# Predictions of a model fitted to DFT (not first-principles results)

triclinic Rb2SrLa2Mn3ZnS9 [P-1] / ML-r²SCAN / vibrational free energy (200 K) 5.2 meV/atom
monoclinic YLa3O6 [C2/m] / ML-r2SCAN+U / vibrational free energy (200 K) 34.7 meV/atom
trigonal Ba3Co3(TeO6)(VO4)2 [P321] / ML-r2SCAN+U / vibrational free energy (200 K) 48.5 meV/atom
SrNiN3 [C2/m] / ML-r²SCAN / vibrational free energy (200 K) 59.9 meV/atom
trigonal GePtCl6 [P-31c] / ML-r2SCAN+rVV10 / vibrational free energy (200 K) 12.0 meV/atom
tetragonal Mn6FeCo [P4/mmm] / ML-r²SCAN / vibrational free energy (200 K) 21.0 meV/atom
orthorhombic potassium tetrahydridozincate [Pnma] / ML-r²SCAN / vibrational free energy (200 K) 86.7 meV/atom
tetragonal barium disulfide [I4/mcm] / ML-r²SCAN / vibrational free energy (200 K) 3.6 meV/atom
rhombohedral CdZr(BiO3)2 [R-3] / ML-r²SCAN / vibrational free energy (200 K) 30.3 meV/atom
Eu2ZnSbO6 [R-3m] / ML-r²SCAN / vibrational free energy (200 K) 39.4 meV/atom
tetragonal BaAgSBr [P4/nmm] / ML-r²SCAN / vibrational free energy (200 K) -20.4 meV/atom
RbBr [Pm-3m] / ML-r2SCAN+rVV10 / vibrational free energy (200 K) -34.3 meV/atom
triclinic Gd4Ti3O12 [P-1] / ML-r²SCAN / vibrational free energy (200 K) 53.0 meV/atom
orthorhombic Zn3TeS2 [Fdd2] / ML-r2SCAN+rVV10 / vibrational free energy (200 K) 9.9 meV/atom
monoclinic LiY(PO4)F [C2/m] / ML-r²SCAN / vibrational free energy (200 K) 73.3 meV/atom
monoclinic K2Ta3SbO11 [Cc] / ML-r²SCAN / vibrational free energy (200 K) 51.7 meV/atom
NaBrF6 [R-3] / ML-r²SCAN / vibrational free energy (200 K) 25.1 meV/atom
orthorhombic Zn2BiFeTe5 [Pnma] / ML-r2SCAN+rVV10 / vibrational free energy (200 K) -17.7 meV/atom
monoclinic CaMgZn28Co2O32 [C2/c] / ML-r2SCAN+U / vibrational free energy (200 K) 45.5 meV/atom
Li2Mg3Sb2W2O15 [P21/m] / ML-r²SCAN / vibrational free energy (200 K) 65.3 meV/atom
monoclinic Ca2C2SnO8 [C2/m] / ML-r²SCAN / vibrational free energy (200 K) 84.8 meV/atom
NaLaO2 [C2/c] / ML-r²SCAN / vibrational free energy (200 K) 26.5 meV/atom
UPdGa5 [P4/mmm] / ML-r²SCAN / vibrational free energy (200 K) -3.3 meV/atom
monoclinic Ca2CuAsO6 [P2_1/c] / ML-r2SCAN+U / vibrational free energy (200 K) 59.0 meV/atom
Nd2Fe2C3 [C2/m] / ML-r²SCAN / vibrational free energy (200 K) 46.5 meV/atom
tetragonal Ca2Np2Bi2Br2O9 [P-4] / ML-r²SCAN / vibrational free energy (200 K) 29.8 meV/atom
triclinic HfTi3O8 [P-1] / ML-r²SCAN / vibrational free energy (200 K) 65.5 meV/atom
triclinic Rb2Ba2GaNiS8 [P-1] / ML-r²SCAN / vibrational free energy (200 K) 3.2 meV/atom
monoclinic La3NiO5(OTl)3 [P2_1/m] / ML-r2SCAN+U / vibrational free energy (200 K) 21.0 meV/atom
Gd5Ge2O12 [P3] / ML-r2SCAN+U / vibrational free energy (200 K) 47.0 meV/atom
Hf2ZrSc2TiSb3 [I-4m2] / ML-r2SCAN+rVV10 / vibrational free energy (200 K) 3.7 meV/atom
orthorhombic Ti4Pd2Se9O3 [Cmmm] / ML-r2SCAN+rVV10 / vibrational free energy (200 K) 18.6 meV/atom